Formula & Symmetry & Theory & Worst-axis ρ$_{0λ}$ [×10⁻¹⁶ Ω m²] \\
\hline
RhFePd$_6$ & #123 & ML-r2SCAN & 11.8 \\
Mg2Zr3NiC2 & P1 & ML-r2SCAN & 47.2 \\
V$_2$AlGe$_6$ & #191 & ML-r2SCAN & 34.7 \\
FePtIn4 & P4/mmm & ML-r2SCAN & 19.5 \\
Sc4AgAuGa2 & R-3m & ML-r2SCAN & 18.4 \\
NbLa & #63 & ML-r2SCAN & 20.9 \\
La2CuAg & Pmc21 & ML-r2SCAN & 40.0 \\
NaGe$_2$As$_2$ & #166 & ML-r²SCAN+rVV10 & 65 \\
Mo$_2$Si & #162 & ML-r2SCAN & 17.2 \\
Y5HfC6 & C2/m & ML-r2SCAN & 19.9 \\
ZrScCoSn$_2$ & #119 & ML-r2SCAN & 49.5 \\
Sc$_5$Ag$_2$Au & #140 & ML-r2SCAN & 31.5 \\
Y$_2$Pd$_3$Th$_2$ & #12 & ML-r2SCAN & 30.2 \\
K$_5$Hg$_2$Te$_5$ & #12 & ML-r2SCAN & 707 \\
BaAc4La4SmH10 & I4mm & ML-r2SCAN & 35.3 \\
CaTa$_2$As$_2$ & #139 & ML-r2SCAN & 60 \\
Mg4Pd3Pt & Pmm2 & ML-r2SCAN & 16.3 \\
Ca$_2$MnCu$_3$P$_4$ & #115 & ML-r2SCAN & 242 \\
LaMg$_9$Pt$_3$ & #12 & ML-r2SCAN & 22.5 \\
Y$_4$Si$_6$Pd$_7$Au$_4$ & #123 & ML-r2SCAN & 26.5 \\
MnGa12FeCu4Ni6 & C2/m & ML-r2SCAN & 29.0 \\
Ir$_2$Mo & #62 & ML-r2SCAN & 18.9 \\
La$_6$InP$_3$Te$_2$ & #12 & ML-r²SCAN+rVV10 & 102 \\
Pt$_2$TeSe$_3$ & #12 & ML-r²SCAN+rVV10 & 104 \\
LaPt$_2$Zn$_2$ & #123 & ML-r2SCAN & 15.6 \\
V$_8$Mn$_2$Co & #12 & ML-r2SCAN & 15.4 \\
GeRu3B2 & P6/mmm & ML-r2SCAN & 17.2 \\
TiCoIrGe & #119 & ML-r2SCAN & 71 \\
Pt$_2$Ag$_3$Pd$_3$ & #71 & ML-r2SCAN & 13.7 \\
La$_5$ZnGa$_2$ & #140 & ML-r2SCAN & 37.3 \\
YAg$_3$Si & #99 & ML-r2SCAN & 15.3 \\
Hf$_3$Ti$_4$ & #176 & ML-r2SCAN & 22.0 \\